Properties predicted by machine learning for real and hypothetical materials:

ML-r2SCAN run on crystalline Zr3MoC4–amorphous Al2O3 interface (remark: a learned potential made the glass; this method failed a lab check) finished: effective work function = 3.91 eV
ML-r2SCAN run on AuMo–amorphous Al2O3 interface (remark: a learned potential made the glass; this method failed a lab check) finished: effective work function = 4.51 eV
ML-r2SCAN run on crystalline MoNbN2 on amorphous HfSiO4 (remark: a learned potential made the glass; this method failed a lab check) finished: effective work function = 4.03 eV
ML-r2SCAN run on crystalline Ti3ZrN4–amorphous HfSiO4 interface (remark: a learned potential made the glass; this method failed a lab check) finished: effective work function = 3.84 eV